ML-r²SCAN gives monoclinic Ga2Cd3Te6 in C2, #5 a formation energy of -0.48 eV/atom.
ML-r²SCAN predicts that the (10-1) monoclinic Ti4Y2O11 surface in C2/m, #12 (from the bulk band edges) has an ionization energy of 7.24 eV.
an ML model of a learned potential predicts that melt-quenched amorphous Si0.48Mg0.32La0.2O1.035N0.364 has a density of 3.76 g/cm³.
ML-r²SCAN predicts that cubic Te9IrPt5Rh3 in P-43m, #215 has a bulk modulus of 114 GPa.